# Output of a DFT surrogate for real and hypothetical materials

Within an ML model of the study of adsorption in HSE06+D4 (starting from r²SCAN+rVV10's structures), a (02$\bar{2}$1)-oriented surface of YbZrS$_3$ (R$\bar{3}$) is found to have an adsorption energy of H by HSE06+D4 of -0.02 eV.
Within ML-HSE06 hybrid DFT, C$_{18}$H$_{16}$N$_2$Se$_4$ (P2$_1$/c) is found to have an estimated band gap of 2.84 eV.
Within an ML model of a dielectric-dependent hybrid + SOC, the interface of strontium stannate with LaAl$_{0.5}$Y$_{0.5}$O$_3$, (001) orientation, at the in-plane lattice constant of PbSnO$_3$ (remark: this method failed a lab check) is found to have a hole barrier from the first layer into the second of -0.58 eV.
The (110) surface of Nb (P42/mnm) was studied in ML-DFT (PBEsol), where its work function equals 4.26 eV.
Within ML-r²SCAN on a learned potential's paths, O migration by the vacancy mechanism in Lu4Ti3O12 (P1) (charge: -2, path: the easiest) is found to have a migration barrier of 0.66 eV.
Within ML-r²SCAN with HSE06 band edges, Na$_{\mathrm{i}}$ in CaSb$_2$O$_6$ (P$\bar{3}$1m) (optimal growth conditions for forming the defect) (remark: further charges may be stable) is found to have a formation energy with Fermi level in mid gap of -0.10 eV.
Within ML-r²SCAN+rVV10 with HSE06 band edges, the cadmium fluoride (110)/copper niobium sulfide (110) heterojunction is found to have a valence offset (film less substrate) of -3.73 eV.
Ru2P on Si(001), with segregated Se was studied in ML-r²SCAN with HSE06 band edges (remark: this method failed a lab check), where its electron barrier equals 0.37 eV.
the interface of In$_{0.5}$Al$_{0.5}$As with Zn$_{0.25}$Mg$_{0.75}$Te, (110) orientation, at the in-plane lattice constant of CdSe$_{0.0625}$Te$_{0.9375}$ was studied in ML-HSE06 + SOC (remark: this method failed a lab check), where its electron barrier from the first layer into the second equals 1.51 eV.
Within ML-r2SCAN meta-GGA, TiRe in contact with InAlP$_2$ (001) is found to have an interface energy of 0.05 J/m².
V$_{\mathrm{Sb}}$ in BaSb$_2$O$_6$ (P2$_1$/m) was studied in ML-r²SCAN with HSE06 band edges (remark: further charges may be stable), where its transition level above valence band (+1/0) equals 1.64 eV.
Within ML-r²SCAN+rVV10, monolayer Bi2Se3 on Sb(01-12) is found to have a unrelaxed work of separation of 0.34 J/m².
Within ML-r2SCAN meta-GGA, a (10$\bar{1}$0)-oriented surface of RhTc$_2$O$_6$ (P$\bar{3}$1m) is found to have a work function of 5.41 eV.
Hf$_3$Ti$_3$Zn$_3$InPd$_2$ (P$\bar{6}$m2) was studied in ML-r2SCAN meta-GGA, where its plasma frequency equals 2.18 eV.
Within ML-r2SCAN meta-GGA, a (0001)-oriented surface of HfAu$_2$Zn$_3$ (P6/mmm) is found to have a surface energy of 1.31 J/m².
Within ML-r2SCAN meta-GGA, Yb$_3$AlGa$_4$N$_8$ (I$\bar{4}$2d) is found to have a static dielectric constant of 16.6.